# Neural-network predictions

We ran ML-r2SCAN on the Nd–Sn antisite pair in Nd2SnO5 (C2/c, #15) (charge: 0) and found that its close anti-site pair energy is 2.09 eV. We ran ML-r2SCAN on the Ni–B antisite pair in Hf6NiB2 (P-62m, #189) (charge: 0) and found that its close anti-site pair energy is 0.69 eV. When the Ni–V antisite pair in nickel orthovanadate (P-1, #2) (charge: 0) is calculated with ML-r2SCAN, the close anti-site pair energy is 2.72 eV. We ran ML-r2SCAN on the W–Ti antisite pair in TiW3Si2 (Fmm2, #42) (charge: 0) and found that its close anti-site pair energy is 0.06 eV. When the Ta–Ru antisite pair in TaRu (Amm2, #38) (charge: 0) is calculated with ML-r2SCAN, the close anti-site pair energy is 0.91 eV. We ran ML-r2SCAN+rVV10 on In and Sn on each other's sites in ZnIn2SnSb4 (I-42m) (charge: 0) and found that its close anti-site pair energy is 0.04 eV. We ran ML-r2SCAN on the Ca–Sr antisite pair in SrCaTm2O7 (P2_1/c, #14) (charge: 0) and found that its close anti-site pair energy is 0.22 eV. When B and Ir on each other's sites in TlIr2B2 (Fddd) (charge: 0) is calculated with ML-r2SCAN, the close anti-site pair energy is 2.93 eV. When the As–Rh antisite pair in Li2Rh3As (R-3m, #166) (charge: 0) is calculated with ML-r2SCAN, the close anti-site pair energy is 1.90 eV. When the Ga–In antisite pair in YIn2GaS6 (C2/c, #15) (charge: 0) is calculated with ML-r2SCAN+rVV10, the close anti-site pair energy is 0.09 eV. When In and Mg on each other's sites in AgMg2InTe4 (I-42m) (charge: 0) is calculated with ML-r2SCAN+rVV10, the close anti-site pair energy is 0.25 eV. We ran ML-r2SCAN on the Ga–Rh antisite pair in AuRhGa (Pnma, #62) (charge: 0) and found that its close anti-site pair energy is 1.52 eV. We ran ML-r2SCAN+rVV10 on N and Mo on each other's sites in MoN2 (R3m) (charge: 0) and found that its close anti-site pair energy is 11.05 eV. When the Pt–Ru antisite pair in RuPt (P4/mmm, #123) (charge: 0) is calculated with ML-r2SCAN, the close anti-site pair energy is 0.28 eV. We ran ML-r2SCAN on the Ge–La antisite pair in La15Ti2Ge10N4 (P4/ncc, #130) (charge: 0) and found that its close anti-site pair energy is 4.27 eV. When the Al–Fe antisite pair in FeAl6 (Cmcm, #63) (charge: 0) is calculated with ML-r2SCAN, the close anti-site pair energy is 1.58 eV. We ran ML-r2SCAN on Te and Cd on each other's sites in CaCdTe2O7 (Ama2) (charge: 0) and found that its close anti-site pair energy is 2.48 eV. When Au and Sr on each other's sites in SrAu2O4 (I41/a) (charge: 0) is calculated with ML-r2SCAN, the close anti-site pair energy is 5.05 eV. We ran ML-r2SCAN on Li and Al on each other's sites in LiAlHO (P3) (charge: 0) and found that its close anti-site pair energy is 0.90 eV. We ran ML-r2SCAN+U on the Pb–Mo antisite pair in lead(II) molybdate (I4_1/a, #88) (charge: 0) and found that its close anti-site pair energy is 4.14 eV. When W and V on each other's sites in TiVW6 (Pm-3) (charge: 0) is calculated with ML-r2SCAN, the close anti-site pair energy is 0.07 eV. We ran ML-r2SCAN on the Fe–Sr antisite pair in SrFe4O8 (P-1, #2) (charge: 0) and found that its close anti-site pair energy is 3.94 eV. We ran ML-r2SCAN on the Au–Sb antisite pair in Sb3Rh2Au4 (I4/mmm, #139) (charge: 0) and found that its close anti-site pair energy is 0.90 eV. We ran ML-r2SCAN on the Rh–Si antisite pair in LaRhSi (I4_1md, #109) (charge: 0) and found that its close anti-site pair energy is 1.34 eV. When the Zn–Hf antisite pair in ZnHfN2 (P3m1, #156) (charge: 0) is calculated with ML-r2SCAN, the close anti-site pair energy is 1.70 eV. When W and In on each other's sites in RbInW2O8 (P-3m1) (charge: 0) is calculated with ML-r2SCAN, the close anti-site pair energy is 4.24 eV. We ran ML-r2SCAN on the Ag–Mn antisite pair in Mn7Ag (Fm-3m, #225) (charge: 0) and found that its close anti-site pair energy is -0.19 eV. We ran ML-r2SCAN on Bi and Y on each other's sites in Y2BiC2 (I4/mmm) (charge: 0) and found that its close anti-site pair energy is 5.51 eV. When the P–Cu antisite pair in copper phosphate (P-1, #2) (charge: 0) is calculated with ML-r2SCAN, the close anti-site pair energy is 4.84 eV. When the V–Ge antisite pair in V3Ge3N (Fd-3m, #227) (charge: 0) is calculated with ML-r2SCAN, the close anti-site pair energy is 2.55 eV. We ran ML-r2SCAN on the N–O antisite pair in Hf2ON2 (I4/mmm, #139) (charge: 0) and found that its close anti-site pair energy is 1.71 eV. When Mn and As on each other's sites in Mn2Co2CuSiAs6 (P-4m2) (charge: 0) is calculated with ML-r2SCAN, the close anti-site pair energy is 2.10 eV.